Compound, Symmetry, Case, Theory, Remark, Result
Al2Mo4O9, C2/m, "neutral Mo vacancy, Mo-rich", ML-DFT (r2SCAN), -, formation energy 2.09 eV
(100)-oriented Li2SrSe2 surface, "Ibam, no. 72", -, ML-r²SCAN+rVV10, -, surface energy 0.60 J/m²
amorphous Ba40Zn35Co25 oxide, -, -, ML-r²SCAN with HSE06's shift, a learned potential made the glass; this method failed a lab check, estimated Tauc gap 3.50 eV
La12In2GaFe2Ni, "P4mm, no. 99", -, ML-r²SCAN+rVV10, -, bulk modulus 38.9 GPa